Machine-learning estimates, not calculations

PbZrO$_3$(011)/Bi$_2$O$_2$Te(112) by surrogate r²SCAN+rVV10 → work of separation 0.7 J/m2
interface between Ga(010) and Hf-ended orthorhombic perovskite-type SrHfO$_3$(101) by surrogate r²SCAN+rVV10 (remark: this method failed a lab check: a work of adhesion's change between two substrates) → work of separation 0.9 J/m2
Ni$_3$B(001)/Nb$_5$Si$_3$(100) by surrogate r²SCAN+rVV10 → work of separation 4.8 J/m2
Cs$_2$Se$_3$(110)/LiC(011) by surrogate r²SCAN+rVV10 → work of separation 0.3 J/m2
Fm-3m ZrN(100) on Pna21 ZnSiN2(010) by surrogate r²SCAN+rVV10 (remark: this method failed a lab check: work of separation) → work of separation 1.8 J/m2
NbPd$_3$(101)/TiW(100) [bcc (100)] by surrogate r²SCAN+rVV10 → work of separation 4.6 J/m2
interface between Ir(001) and rutile-type ZnF$_2$(100) by surrogate r²SCAN+rVV10 (remark: this method has passed no lab check, and failed one on pairs that react) → work of separation 0.9 J/m2
TaO$_2$(100)/AgInSe$_2$(101) by surrogate r²SCAN+rVV10 (remark: this method failed a lab check: work of separation) → work of separation 0.7 J/m2